{"compound": "BaSc2ZnS5", "space_group": "#140", "system": "neutral S vacancy (V(S)), S-rich", "method": "ML-r2SCAN meta-GGA", "formation energy [eV]": 2.86}
{"compound": "solid solution of magnesium in molybdenum at a temperature of 900 K", "method": "ML-r2SCAN meta-GGA", "free energy of segregation to grain boundaries [eV]": -0.48}
{"compound": "ZrV14Ni9O33", "space_group": "#74", "method": "ML-r2SCAN meta-GGA", "remark": "without LO-TO splitting", "highest zone-center phonon [cm⁻¹]": 695}
{"compound": "Ti16.4Li10.7B7.4Al6.6O59 glass", "method": "ML-r2SCAN meta-GGA", "remark": "a learned potential made the glass", "static dielectric constant": 13.9}
{"compound": "Mg3ZnC3N2F8", "space_group": "#2", "method": "ML-r2SCAN+rVV10", "electron effective mass [electron masses]": 4.8}
{"compound": "AlAsSb (Sb content 37.5%)/In0.1875Al0.8125As0.6875Sb0.3125 heterostructure, coherently strained to (110)-oriented InP", "method": "ML-HSE06 + spin-orbit coupling", "remark": "this method failed a lab check", "hole barrier from the first layer into the second [eV]": -0.04}
{"compound": "YBiSb2O8", "space_group": "P2/c", "method": "ML-r2SCAN meta-GGA", "formation energy [eV per atom]": -2.02}
{"compound": "cubic Nb3Sn (100)/t-ZrO2 (100) contact", "method": "ML-r2SCAN+rVV10 with HSE06 band edges", "remark": "this method failed a lab check", "electron barrier [eV]": 1.29}